# Output of a DFT surrogate for real and hypothetical materials (not first-principles results)

Calculations on Tl2O2BrCl [Pmm2] with ML-r2SCAN+rVV10 yield an elastic constant C12 of 36 GPa.

Calculations on BaY2Al2Ge2Te3 [R3m] with ML-r²SCAN yield an electronic density of states at the Fermi level N(EF) of 0.087 per eV per atom.

Calculations on CuGa2AsTe2 [I-4m2] with ML-r²SCAN yield a predicted ∂Eg/∂(ln V) of -5.23 eV.

With ML-r2SCAN+rVV10, we obtain for CsTmZnTe3 [Cmcm] an energy separation between the two highest valence bands of 0.087 eV.

Calculations on Mg2InGa [P4/mmm] with ML-r²SCAN yield a σ_abs/V for a small spherical nanoparticle in water at λ = 700–1350 nm of 2.61 μm²/μm³.

With ML-r2SCAN+rVV10 shifted to the HSE06 gap, we obtain for Ca2GeSe4 [P1] an energy at which direct absorption first reaches 1 per micrometre of 2.72 eV.

Calculations on a HoHg (100) contact to PbS (110) with ML-r2SCAN+rVV10 with HSE06 band edges (remark: this method failed a lab check; 4f levels left out) yield a hole injection barrier of 0.56 eV.

Calculations on RbSr3InO6 [R-3c] with ML-r²SCAN yield a c-axis electron effective mass of 0.73 m0.

With ML-r2SCAN+rVV10 shifted to the HSE06 gap, we obtain for Al2Se2IBr [I-4] a refractive index at 589 nm of 2.15.

With ML-r2SCAN+rVV10, we obtain for BaPdAl3 [Pmn21] a minimum principal-axis bare plasma energy ħω_p,min of 2.92 eV.

Calculations on Li2TlBr3 [P-4m2] with ML-r2SCAN+rVV10 yield an n-type DOS effective mass of 0.94 m0.

With ML-r2SCAN+rVV10 shifted to the HSE06 gap, we obtain for Ti10H2C7O35 [Fdd2] an optical anisotropy Δn (589 nm) of 0.111.

With ML-r2SCAN+rVV10, we obtain for SMg2Bi2 [I4/mmm] a Poisson's ratio ν of 0.374.

Calculations on TiMgRh2 [I4/mmm] with ML-r²SCAN yield a density of 7.96 g/cc.

With ML-r2SCAN+rVV10, we obtain for MgGa4Te4P14Rh9 [P3] an average volume per atom of 17.5 A^3/atom.

Calculations on BaF2 (110) with a SnTe (111) overlayer with ML-r2SCAN+rVV10 with HSE06 band edges yield a conduction band offset Ec(SnTe) − Ec(BaF2) of -3.17 eV.